Neither calculated nor measured, every value below is a machine-learned model's estimate of what the named method would find. Some random noise has been added.

The interfacial work of separation (both surfaces relaxed, impurity retained by the one that binds it more strongly) that surrogate r2SCAN assigns to an overlayer of K(110) on N-ended Ta2N(0001) (ε-Fe2N structure) with O at 5.0 atoms per nm² at the buried interface (remark: not checked against measurements) is about 1.2 J/m2.
With the surrogate r2SCAN+rVV10 functional, the relaxed work of separation for the W(110)/orthorhombic perovskite-type LaScO3(100) interface with N impurities at 9.8e14 cm⁻² (remark: this method failed a lab check: a work of adhesion's change between two substrates) works out to 1.65 J/m2.
[surrogate r2SCAN+rVV10] The relaxed separation work for the NiAl(110)/TiO2-ended cubic perovskite-type SrTiO3(001) interface with 2.2e14 B atoms per square centimetre (remark: this method failed a lab check: a work of adhesion's change between two substrates) is 1.8 J/m2.
As for an interface holding 6.6 atoms/nm² of Ti between Zn(0001) and V-ended V3Si(111) (A15 structure) (remark: this method has passed no lab check, and failed one on pairs that react), the work of adhesion (energy per area to part the interface into relaxed surfaces, leaving the impurity where the energy is lower) with surrogate r2SCAN+rVV10 comes out at 3.18 J/m2.
With exchange and correlation described by surrogate r2SCAN+rVV10, the relaxed separation work for the Co(0001)/Ti-ended PbTiO3(100) (tetragonal perovskite structure) junction incorporating 9.2 C atoms per square nanometre (remark: this method failed a lab check: a work of adhesion's change between two substrates) is 1.0 J/m2.
For a layer of Ti(0001) on a substrate of rock salt-type ScN(001) with 0.40 ML of H sandwiched between them (remark: this method failed its lab check), the relaxed separation work at the surrogate r2SCAN+rVV10 level of theory is 3.0 J/m².
Based on surrogate r2SCAN, the relaxed adhesion energy (work per area to split the interface, minimized over which surface keeps the impurity) for the Nb(110)/B-ended CuAl2-type Ta2B(001) boundary decorated with C impurities at 6.0e14 cm⁻² (remark: not checked against measurements) is estimated at about 4.8 J/m2.
The relaxed work of separation that surrogate r2SCAN+rVV10 assigns to the Mo(110)/AlPO4(10-12) (berlinite structure) junction incorporating B at an areal density of 7.4 nm^-2 (remark: this method failed a lab check: a work of adhesion's change between two substrates) is about 0.72 J/m2.
For Nb2O5(111) (B-type pentoxide structure) coated with Ta(110), with 6.9 atoms/nm² of N at the boundary (remark: this method failed a lab check: a work of adhesion's change between two substrates), the relaxed separation work (lower of the values for leaving the impurity on the film or on the substrate) at the surrogate r2SCAN+rVV10 level of theory is 1.8 J/m2.
